ML estimates for materials that may not exist (not simulated directly)

We ran ML-r2SCAN+rVV10 on 1L MoTe2 on a NbC(100) electrode and found that its unrelaxed work of separation is 0.74 J/m².
We ran ML-r2SCAN+rVV10 on 1L SnS2 on an Ag(110) electrode and found that its unrelaxed work of separation is 0.93 J/m².